Estimated by a model fitted to DFT

β-gallia in C2/m, Y–Si defect pair (Y(Ga)–Si(Ga)) by surrogate HSE06 → binding energy of the complex (positive = bound) for (Si(Ga)–Y(Ga))[+1] formed from Si(Ga)[+1] + Y(Ga)[0] 0.1 eV
sapphire (aluminium oxide), C–Y defect pair (C(i)–Y(Al)) by ML-predicted HSE06 → binding energy of the complex (positive = bound) for (Y(Al)–C(i))[+1] formed from Y(Al)[0] + C(i)[+1] 0.35 eV
monoclinic hafnium dioxide, Fe–La defect pair (Fe(i)–La(Hf)) by ML-HSE06 → binding energy of the complex (positive = bound) for neutral pair from neutral constituents 3.42 eV
gallium(III) nitride, Li–Cl defect pair (Li(i)–Cl(N)) by ML-estimated HSE06 → binding energy of the complex (positive = bound) for (Cl(N)–Li(i))[+3] formed from Cl(N)[+2] + Li(i)[+1] -0.85 eV
4H-SiC in P63mc, Mn on Si's site next to interstitial Fe by ML-predicted HSE06 → binding energy of the complex (positive = bound) for EF = Ev + Eg/2 1.4 eV
ZrO2 in P21/c, Co migration by the interstitial mechanism, monoclinic, charge 0 by estimated HSE06 → migration barrier 2.04 eV
ordered crystalline indium gallium zinc oxide in P2/m, diffusion of interstitial As, 1+ charge state by ML-predicted r²SCAN → migration barrier 0.82 eV
diamond-cubic carbon in Fd-3m, diffusion of interstitial B, 3+ charge state by ML-estimated r²SCAN → migration barrier 1.26 eV
rutile stannic oxide, H–Mg defect pair (H(i)–Mg(Sn)) by ML-predicted HSE06 (remark: shallow levels aren't counted) → acceptor ionization energy (-1/0) 0.86 eV
sinoite (disilicon dinitride oxide), vacancy–Li defect pair (Vac(O)–Li(Si)) by surrogate HSE06 → binding energy of the complex (positive = bound) for n-type limit, EF = Ec -0.2 eV
ordered Hf0.5Zr0.5O2 in Pc, Be–Al defect pair (Be(Zr)–Al(Hf)), ordered alloy by estimated HSE06 → binding energy of the complex (positive = bound) for (Al(Hf)–Be(Zr))[-3] formed from Al(Hf)[-1] + Be(Zr)[-2] 0.04 eV